Estimated by a model fitted to DFT

- m-hafnium dioxide, V(O)-Cu(i) associate: ML-predicted HSE06 hybrid DFT (remark: shallow levels aren't counted) (2−/1−) double acceptor level above the valence band 5.39 eV